Predictions of a model fitted to DFT for materials that may not exist:

amorphous Si87N13 at 2.354 g/cm³; ML-r2SCAN+rVV10 (remark: a learned potential made the glass); modulus of elasticity in tension: 125 GPa